Machine-learning estimates, not calculations

Formula, System, Functional, Result
ferroelectric orthorhombic HfO2, Lu substituting for Hf next to S substituting for O (Lu_{Hf}–S_{O}), estimated HSE06 hybrid DFT, binding energy (positive if they attract) (Lu_Hf(+1) + S_O(+6) → Lu_Hf–S_O(+7)) 1.6 eV
4H-SiC, Ga substituting for Si next to Zn substituting for C (Ga_{Si}–Zn_{C}), ML-HSE06 hybrid DFT, binding energy (positive if they attract) (Ga_Si(0) + Zn_C(+1) → Ga_Si–Zn_C(+1)) 1.56 eV